Crystal  Space group  Case  Method  Electron affinity (EA) [eV]
In$_2$Te$_3$(010) slab  Cc  from the bulk band edges  ML-HSE  4.15